{"formula": "Cs3Mg2F5Cl2", "sg": "I4/mmm", "xc": "ML-r2SCAN+rVV10", "effective mass (holes) [m_0]": 5}
{"formula": "MgBe₂ZnSe₂S₂", "sg": "P4₁2₁2", "xc": "ML-r²SCAN", "electronic contribution to the dielectric constant from r2SCAN": 5.0}
{"formula": "TlAgMnBr₄", "sg": "P2₁/m", "case": "(101̄) surface, from the bulk band edges", "xc": "ML-r2SCAN+U+rVV10", "ionisation energy [eV]": 6.3}
{"formula": "Co3Fe4(AsO4)6", "sg": "P-1", "xc": "ML-r2SCAN+U and HSE06", "electronic part of the relative permittivity (εel)": 3.8}